formula & functional & remark & formation energy [eV/atom] \\
\hline
amorphous Si$_{33.1}$Al$_{1.7}$O$_{58}$N$_{7.2}$ & ML-r2SCAN & a learned potential made the glass & -2.66 \\